Estimates, from a fitted model

# ML-estimated formation enthalpy [eV/at.]; ML-estimated Debye temperature θ_D [kelvin]
AsCl6Cr: -1.05 195
GdIr: -0.70 206
CoGa8O13: -2.15 557
Sb5Cl3O6: -1.37 215
Ccce BaCl2O2: -1.50 202
C2/c RhAs4: -0.36 359
FeAgF4: -2.10 283
Cs3Fe2Br2Cl11: -1.35 138